compound, symmetry, functional, remark, estimated Eg [eV]
La2CrVS6, Cc, ML-DD-RSH-CAM with spin-orbit coupling, -, 1.67
IVO3, "P-1, no. 2", ML-HSE06, -, 1.17
rubidium lead trifluoride (RbPbF3), "R3c, no. 161", ML-HSE06, -, 5.02
Pd2Ag3Sc7Zr3O7, "P4/mmm, no. 123", ML-HSE06, -, 0.00
ScAlPoO6, P-31c, ML-HSE06, -, 3.35
Sr2CuCa2P3, "P63/mmc, no. 194", an ML model of an optimally tuned hybrid with spin-orbit coupling, -, 1.18
UBa3P4, "Fmm2, no. 42", ML-HSE06, -, 1.15
Rb4GeSiS6, Cm, ML-HSE06, -, 3.60
GeSb2S4, "R3m, no. 160", ML-HSE06, -, 0.32
Sr2CrPdO6, Fm-3m, ML-HSE06, -, 0.76
Ga2Sr2Se5, "Pbca, no. 61", ML-HSE06, -, 2.76
PtSrF6, "C2/m, no. 12", ML-HSE06, -, 4.71
RbK2GeSe3, C2/m, ML-HSE06, -, 2.81
UAgTl2Br8, "P2/m, no. 10", ML-HSE06, -, 1.26
AgSeF6, P-31c, ML-HSE06, -, 0.06
Ag3Au5Cs8Te8, "P222, no. 16", ML-HSE06+D3, -, 1.99
Sn2MnF6, "P21/c, no. 14", ML-HSE06, -, 4.61
BiLiKCsO3, "P21/m, no. 11", ML-GW (G0W0 from HSE06), -, 5.25
WSiP3, "P-3m1, no. 164", ML-HSE06, -, 1.10
YNdB2N4, "C2, no. 5", ML-HSE06, 4f levels left out, 3.20
Zn2Y2Ge, "C2/c, no. 15", ML-HSE06, -, 0.00
ReW2Ca2KO12, "C2/c, no. 15", ML-DD-r2SCANH with spin-orbit coupling, -, 5.93
C17H11BrN2, P-1, ML-HSE06, -, 3.06
CeNi3Ag2O6, "C2/m, no. 12", ML-HSE06, -, 2.35